Estimates for ideal, clean interfaces

orthorhombic BaAg2(011) on top of orthorhombic RuP2(001) | ML-estimated r2SCAN+rVV10 (remark: this method failed a lab check: work of separation) | work of separation: 1.68 J m⁻²
rhombohedral PtCoO2(01-12) on top of trigonal PtSe2(0001) | ML-estimated r2SCAN+rVV10 | work of separation: 1.06 J m⁻²
I4/mcm W2B(001) on I-42d ZnSnP2(100) | ML-estimated r2SCAN+rVV10 (remark: this method failed a lab check: work of separation) | work of separation: 3.36 J m⁻²
cubic LuMg(100) on top of tetragonal ZnGeP2(100) | ML-estimated r2SCAN+rVV10 (remark: this method failed a lab check: work of separation) | work of separation: 3.49 J m⁻²
cubic LiBr(110) on top of tetragonal MgF2(100) | ML-estimated r2SCAN+rVV10 | work of separation: 0.45 J m⁻²
hexagonal ZnO(10-10) on top of tetragonal AgTcO4(001) | ML-estimated r2SCAN+rVV10 | work of separation: 0.72 J m⁻²
P6/mmm YB2(10-11) on R-3m Ba2PCl(0001) | ML-estimated r2SCAN+rVV10 (remark: this method failed a lab check: work of separation) | work of separation: 0.62 J m⁻²
hexagonal Mg(0001) on top of hexagonal Y5Ge3(10-10) | ML-estimated r2SCAN+rVV10 | work of separation: 1.7 J m⁻²
tetragonal Co2B(110) on top of tetragonal La2BiO2(103) | ML-estimated r2SCAN+rVV10 | work of separation: 2.39 J m⁻²
cubic Nb(110) on top of rhombohedral CaSnO3(10-14) | ML-estimated r2SCAN+rVV10 (remark: this method failed a lab check: work of separation) | work of separation: 2.83 J m⁻²
film of Al(001) on Ti-terminated orthorhombic perovskite-type CaTiO3(010) | ML-estimated r2SCAN+rVV10 (remark: this method failed a lab check: a work of adhesion's change between two substrates) | work of separation: 1.31 J m⁻²
cubic YN(100) on top of hexagonal BaNiO3(11-20) | ML-estimated r2SCAN+rVV10 | work of separation: 1.26 J m⁻²
Fm-3m Al(111) on P4/mmm FePd(001) | ML-estimated r2SCAN+rVV10 | work of separation: 3.73 J m⁻²
tetragonal MnGa(001) on top of hexagonal Zr(10-10) | ML-estimated r2SCAN+rVV10 | work of separation: 3.79 J m⁻²
R-3m HgIn(10-14) on I-42m Ag2BaGeS4(110) | ML-estimated r2SCAN+rVV10 (remark: this method failed a lab check: work of separation) | work of separation: 1.05 J m⁻²
I-42m V3S(100) on P63/mmc Ru(0001) | ML-estimated r2SCAN+rVV10 | work of separation: 4.34 J m⁻²
orthorhombic TaNi3(010) on top of tetragonal MnPt(110) | ML-estimated r2SCAN+rVV10 | work of separation: 4.31 J m⁻²
trigonal Te(10-10) on top of tetragonal AgInSe2(101) | ML-estimated r2SCAN+rVV10 | work of separation: 0.32 J m⁻²
cubic Ti3AlN(110) on top of orthorhombic Ru2Si(100) | ML-estimated r2SCAN+rVV10 | work of separation: 6.3 J m⁻²
Fm-3m Ir2P(110) on Pm-3n V3Si(110) | ML-estimated r2SCAN+rVV10 | work of separation: 5.33 J m⁻²
P-3m1 PtS2(0001) on F-43m InP(100) | ML-estimated r2SCAN+rVV10 | work of separation: 0.36 J m⁻²
Pm-3m HoTl(110) on Fd-3m LuRh2(111) | ML-estimated r2SCAN+rVV10 | work of separation: 3.36 J m⁻²
cubic HgPo(110) on top of orthorhombic Ag2GeS3(110) | ML-estimated r2SCAN+rVV10 (remark: this method failed a lab check: work of separation) | work of separation: 0.71 J m⁻²
I4/mcm Co2B(110) on Pbcn W2C(101) | ML-estimated r2SCAN+rVV10 | work of separation: 5.12 J m⁻²
cubic Al(110) on top of rhombohedral RbLaSe2(10-14) | ML-estimated r2SCAN+rVV10 (remark: this method failed a lab check: work of separation) | work of separation: 0.5 J m⁻²
P63/mcm Sc5Si3(0001) on P63/mcm Hf5Al3N(0001) | ML-estimated r2SCAN+rVV10 | work of separation: 4.23 J m⁻²
P-3m1 SiTe2(0001) on I4/mmm Ca4As2O(001) | ML-estimated r2SCAN+rVV10 (remark: this method failed a lab check: work of separation) | work of separation: 0.62 J m⁻²
orthorhombic PtSi(011) on top of cubic CaO(100) | ML-estimated r2SCAN+rVV10 (remark: this method failed a lab check: work of separation) | work of separation: 1.53 J m⁻²
I41/amd ZrSiO4(110) on Fm-3m KCl(100) | ML-estimated r2SCAN+rVV10 | work of separation: 0.39 J m⁻²
hexagonal Dy(0001) on top of cubic NdCd(111) | ML-estimated r2SCAN+rVV10 | work of separation: 2.15 J m⁻²
Pm-3m NdZn(100) on P6/mmm YB2(10-11) | ML-estimated r2SCAN+rVV10 | work of separation: 2.41 J m⁻²
hexagonal PtSn(10-10) on top of cubic Nb(110) | ML-estimated r2SCAN+rVV10 | work of separation: 2.89 J m⁻²